# Learned estimates of DFT results for materials that may not exist

Task: estimate the ML-r2SCAN meta-GGA result for C2NiSr (Amm2).
Answer: ρ(300 K) 74 μΩ-cm

Task: estimate the ML-PBEsol + spin-orbit coupling result for WSb (P213).
Answer: ρ(300 K) 44 μΩ-cm

Q: What does ML-DFT (PBEsol) give for Ba2LaN2 (P-1)?
A: The ρ(300 K) is 96 μΩ-cm.

Q: What does ML-r2SCAN meta-GGA give for Ca24Ge21Sr5Ta3 (P-4)?
A: The ρ(300 K) is 189 μΩ-cm.

Q: What does ML-r2SCAN meta-GGA give for Pb2S16Sc5Y12 (Amm2)?
A: The ρ(300 K) is 57 μΩ-cm.

Task: estimate the ML-DFT (PBEsol) result for AsPb2Si (P1).
Answer: ρ(300 K) 67 μΩ-cm

Task: estimate the ML-r2SCAN meta-GGA result for Sc6Hf2N7 (P-1).
Answer: ρ(300 K) 21 μΩ-cm

Task: estimate the ML-r2SCAN meta-GGA result for PtRhTe4 (Pnma).
Answer: ρ(300 K) 44 μΩ-cm